Q: What does ML-r²SCAN give for largely disordered LuV on amorphous Al2O3 with 2 O/nm² between them (remark: a learned potential made the glass)?
A: The unrelaxed work of separation is 4.05 J m-2.

Q: What does ML-HSE06 give for Sm8SiC3SeO19 in P-1 (remark: 4f levels left out)?
A: The predicted E_gap is 3.97 eV.

Task: estimate the ML-r2SCAN+rVV10 result for TiAl(101)/Si(110), lattice match 3 (remark: this method failed a lab check).
Answer: W_sep 3.01 J m-2

Task: estimate the ML-r²SCAN result for a film of ScGa on GaP(100).
Answer: interfacial energy -0.37 J m-2

Q: What does ML-r²SCAN give for amorphous Mo65P32Ta3 oxide (remark: a learned potential made the glass)?
A: The static dielectric constant ε0 is 10.5.

Task: estimate the ML-r2SCAN+rVV10 result for the (311̄) surface of dipotassium hexachlororuthenate (K₂RuCl₆) in C2/m (from the bulk band edges).
Answer: VBM depth below vacuum 6.31 eV

Task: estimate the ML-RPBE result for AuNiZn₂ (210) in P4/mmm.
Answer: RPBE adsorption energy of O 0.62 eV

Q: What does ML-HSE06 + SOC give for the interface of In₀.₈₇₅Al₀.₁₂₅As₀.₁₂₅P₀.₈₇₅ with In₀.₃₇₅Al₀.₆₂₅As₀.₁₂₅Sb₀.₈₇₅ on a (001) In₀.₇₅Al₀.₂₅As substrate (remark: this method failed a lab check)?
A: The barrier height for holes going from In₀.₈₇₅Al₀.₁₂₅As₀.₁₂₅P₀.₈₇₅ to In₀.₃₇₅Al₀.₆₂₅As₀.₁₂₅Sb₀.₈₇₅ is -0.87 eV.

Task: estimate the ML-r²SCAN result for NbPt₄Rh₄ in I4/mmm.
Answer: predicted E_gap 0.00 eV

Task: estimate the ML-r2SCAN with hybrid band edges result for the amorphous Be₀.₉Ti₀.₁O₁.₁/GaN interface (remark: a learned potential made the glass; this method failed a lab check).
Answer: electron injection barrier 2.03 eV

Q: What does ML-r2SCAN+rVV10 give for a Cu₃Au(111) coating on V-terminated V₂AlC(0001) (remark: this method failed a lab check)?
A: The W_sep is 4.16 J m-2.

Task: estimate the ML-r²SCAN result for AgAl₂F₈Na in Amm2.
Answer: valence-band hole effective mass 14.2 m₀

Q: What does ML-r2SCAN+rVV10 give for the (011) surface of elemental antimony (Sb) in Cmce?
A: The surface energy per unit area is 0.37 J m-2.

Task: estimate the ML-r2SCAN+rVV10 result for Ca₂F₂₀Sr₃Zn₅ in Pca2₁.
Answer: E_form -3.43 eV/atom

Task: estimate the ML-r2SCAN+rVV10 with HSE06 band edges result for Pm-3m ScPt(110) on P3221 SiO2(10-10), fit 2 (remark: this method failed a lab check).
Answer: ΦBn 3.12 eV

Task: estimate the ML-HSE06 + SOC result for the interface of ZnSe with InAs on a (001) InP substrate (remark: this method failed a lab check).
Answer: barrier height for holes going from ZnSe to InAs -0.85 eV